Properties predicted by machine learning for known or invented materials (not calculations):

Within ML-r2SCAN0, tetragonal francium manganese fluoride (Fr3MnF6) (I4/mmm, No. 139) is found to have a predicted band gap E_g of 4.59 eV.